ML-r²SCAN gives LaCu₄Ge (Cmmm) a θD of 315 K.
ML-r²SCAN gives SeSnNi₂P₂ (P3̄m1) an elastic modulus c44 of 35.0 GPa.